Estimates, from a fitted model

For each compound: ML-estimated Young's modulus [gigapascals]; ML-estimated bulk modulus [GPa]; ML-estimated mean atomic volume [Å³]
Ti6Gd6GeO23 230, 191, 11.8
Hf0.06Ta0.94C0.94 505, 341, 11.2
Ba1.92Nd0.0176Eu0.0224Ce0.04MgGe2O7 [#113] 94, 86, 16.4
Mo0.3Ir0.7O2 230, 274, 10.8
TePd2 75, 128, 17.8
KBIn4N4 [#215] 92, 77, 17.1
MgTiZnGeO6 192, 144, 10.6
Ni2FeSr8N8 82, 70, 19.1
Ti2Al0.38Ga0.62C 266, 149, 13.7
Sm0.5Gd0.5AlTe3 [#62] 48.5, 39.4, 31
NbN0.833P0.147 373, 277, 11.3
Pd2ScTi 94, 134, 16.6
Co0.22Fe0.78Al 243, 165, 12.2
TaC0.9405N0.0495 510, 348, 10.9
Er2Li2P2SeO12 122, 101, 11.6
CS4 15.3, 10.4, 22
InMn2P12 141, 80, 17.1
Ti0.75Zr0.25N 433, 280, 10.3
Al6P 104, 81, 18.2
Ta2V3.24Si0.76 260, 200, 14.9
Ti0.8Mo0.2C 487, 261, 10.3
CdSO3 55, 52, 13.7
CeMn1.9Si2Pd0.1 165, 101, 17.1
Os3Mo10Ta10 317, 257, 16.3
In4.6Rh1.4 109, 81, 22
ZrTaHfTiNbI5 60, 42.4, 27
Ta0.44Nb0.56N0.98 543, 342, 10.7
Li4Ce3Si4 96, 57, 20
Ce0.96Sc0.04 31.7, 21.2, 33
MnGe0.8Si0.2Pd 104, 107, 15.0
Sn3Eu5N9 189, 148, 14.7
Hf0.1Ti0.9 120, 103, 18.1